# ML estimates (not simulated directly)

Crystal, Theory, Remark, Work per unit area to separate the interface without relaxation [J/m2]
AuTi/a-Al2O3, ML-r²SCAN, a learned potential made the glass, 1.98
Tc3Pt/a-SiO2, ML-r²SCAN, a learned potential made the glass, 1.00
crystalline Sc3AlC4 on amorphous SiO2, ML-r²SCAN, a learned potential made the glass, 2.57
crystalline Ga3Co on amorphous HfO2, ML-r²SCAN, a learned potential made the glass, 0.80
crystalline Rh3Hf/a-ZrO2, ML-r²SCAN, a learned potential made the glass, 3.09
Sb3Re/a-ZrO2, ML-r²SCAN, a learned potential made the glass, 0.21
"crystalline MoPd/a-ZrO2, interfacial oxygen 7 nm⁻²", ML-r²SCAN, a learned potential made the glass, 2.40
crystalline Pt3Al/a-ZrO2, ML-r²SCAN, a learned potential made the glass, 1.94
crystalline BaW/a-Al2O3, ML-r²SCAN, a learned potential made the glass, 2.41
LuSn/a-HfSiO4, ML-r²SCAN, a learned potential made the glass, 1.79
CaMo/a-HfO2, ML-r²SCAN, a learned potential made the glass, 2.78
FeIr/a-HfSiO4, ML-r²SCAN, a learned potential made the glass, 1.18
Y3Zn/a-HfSiO4, ML-r²SCAN, a learned potential made the glass, 3.14
crystalline CdTa/a-Al2O3, ML-r²SCAN, a learned potential made the glass, 1.97
Rh3Sr/a-HfO2, ML-r²SCAN, a learned potential made the glass, 2.39
"InIr/a-HfO2, interfacial oxygen 2 nm⁻²", ML-r²SCAN, a learned potential made the glass, 1.99
Cu3Co/a-ZrO2, ML-r²SCAN, a learned potential made the glass, 1.30
"crystalline Al3ZrN4/a-HfO2, interfacial oxygen 2 nm⁻²", ML-r²SCAN, a learned potential made the glass, 4.06
"W3Ta/a-ZrO2, interfacial oxygen 7 nm⁻²", ML-r²SCAN, a learned potential made the glass, 3.10
Hf3Sc on amorphous SiO2, ML-r²SCAN, a learned potential made the glass, 3.54
GaW/a-HfO2, ML-r²SCAN, a learned potential made the glass, 0.92
crystalline TaN on amorphous HfSiO4, ML-r²SCAN, a learned potential made the glass, 0.75
crystalline Zr3MoAu4/a-HfO2, ML-r²SCAN, a learned potential made the glass, 2.94
CoIn/a-SiO2, ML-r²SCAN, a learned potential made the glass, 0.04
Nb3Al on amorphous HfO2, ML-r²SCAN, a learned potential made the glass, 2.47
crystalline Pt3Hf/a-HfO2, ML-r²SCAN, a learned potential made the glass, 3.10
"MgTa/a-HfSiO4, interfacial oxygen 7 nm⁻²", ML-r²SCAN, a learned potential made the glass, 2.04
crystalline Pd3Ir on amorphous ZrO2, ML-r²SCAN, a learned potential made the glass, 1.29
AuBe/a-Al2O3, ML-r²SCAN, a learned potential made the glass, 2.15
CaTi/a-HfO2, ML-r²SCAN, a learned potential made the glass, 3.20
"crystalline NbRhN2/a-HfO2, interfacial oxygen 4.5 nm⁻²", ML-r²SCAN, a learned potential made the glass, 3.94
"Zr3Ti/a-Al2O3, interfacial oxygen 4.5 nm⁻²", ML-r²SCAN, a learned potential made the glass, 2.92